# Surrogate-model predictions for possibly hypothetical materials

ML-DFT (r2SCAN) gives Hf$_2$Cr$_3$Pd$_{24}$W$_3$ (P4/mmm) a density of 12.4 g/cm³. ML-r2SCAN shifted to the HSE06 gap predicts that Ca$_2$La$_2$O$_5$ (P4/n) has a refractive index at long wavelengths of 1.95. ML-r2SCAN+U predicts that Al$_3$O$_3$(PO$_4$)$_2$ (P2$_1$/c) has a hole density of states mass of 12.0 m_e. ML-DFT (r2SCAN) predicts that Mg$_6$CdZr(BiO$_3$)$_6$ (R-3) (calculated at 300 K) has a median speed (heat carriers) of 2.27 km/s. ML-DFT (r2SCAN) gives YSi$_3$P$_5$ (P2$_1$2$_1$2$_1$) a size of hydrostatic d of 0.28 pC/N. ML-r2SCAN + SOC gives Cs2VSe2S (C2/m) a r2SCAN gap with the coupling of 0.94 eV. ML-hybrid DFT (HSE06) gives CaAg$_2$SnS$_4$ (I-42m) a predicted least direct gap with spin-orbit coupling of 2.02 eV. ML-r2SCAN+rVV10 predicts that the CuPd(110)–Zr-terminated orthorhombic perovskite-structured CaZrO$_3$(010) interface (remark: this method failed a lab check) has a work of adhesion (at most twice the metal's surface energy) of 1.44 J/m². ML-DFT (r2SCAN) gives a neutral Ge vacancy in Ta3VGe2 (P63/mmc) (Ge-rich) a change of net moment of 0.00 μB. ML-DFT (r2SCAN) gives Y$_3$CoRh (P2$_1$/m) a cohesive energy of 4.90 eV/atom. ML-r2SCAN+rVV10 predicts that orthorhombic RbO(001) on cubic Ca$_2$Nb$_2$O$_7$(110) has an interface dipole of -2.18 eV. ML-DFT (r2SCAN) predicts that Ti$_6$Zn$_3$SnRh$_5$N (Pm-3) has a transverse sound speed of 2.97 km/s. ML-DFT (PBEsol) gives Ti$_4$FeAl$_3$ (C2/m) a largest atomic moment of 0.82 μB. ML-DFT (r2SCAN) gives V$_3$Pt (Immm) an interband ε2 (3 eV) of 22.0. ML-DFT (r2SCAN) predicts that Pb$_2$ZnGe$_2$O$_7$ (R-3m) has a hydrostatic bulk modulus of 95 GPa. ML-r2SCAN+rVV10 shifted to the HSE06 gap gives KNaUSe$_3$ (Cmcm) a refractive index at 589 nm of 2.36. ML-DFT (r2SCAN) predicts that NiCu$_5$In$_2$ (Pbam) has a daylight through a 10 nm film of 31.8 %. ML-r2SCAN+rVV10 predicts that the neutral V$_\text{Cl}$ defect in Sr$_5$Th$_6$BPCl$_{20}$ (C2/m) has a change of the net moment by a vacancy of 0.944 μB. ML-DFT (r2SCAN) gives Ca8Ni9P16Ru3Pt4 (Cm) a daylight through a 10 nm film of 31.6 %. ML-DFT (r2SCAN) gives Y$_2$NiZn$_{10}$ (I4/mmm) a permittivity at 633 nm (ε1) of -6.4. ML-DFT (r2SCAN) predicts that Ti$_5$Ga$_3$N (P6$_3$/mcm) has a mean sound speed of 4.53 km/s. ML-DFT (r2SCAN) predicts that Na$_3$Gd(CO$_3$)$_3$ (Ama2) (calculated at 300 K) has a median free path (heat carriers) of 7.4 nm. ML-DFT (r2SCAN) predicts that Mg$_8$CuZn$_2$ (Cm) has a highest plasma frequency of 6.23 eV. ML-DFT (r2SCAN) predicts that Li2Sc2Bi2O (Pmmm) has a states at the Fermi level of 0.0693 per eV per atom.